Predictions of a model fitted to DFT (not first-principles results).

* monoclinic Al₈Cr₃MoRh₇ (No. 12): ML-r2SCAN meta-GGA (remark: without LO-TO splitting) maximum zone-center phonon frequency (no LO-TO splitting) 381 1/cm